Machine-learning estimates, not calculations

## sinoite (Si<sub>2</sub>N<sub>2</sub>O), Ba-C pair (Ba<sub>Si</sub>–C<sub>N</sub>)
ML-estimated HSE06 hybrid DFT results
remark: shallow levels aren't counted
acceptor ionization energy (0/-): 2.25 eV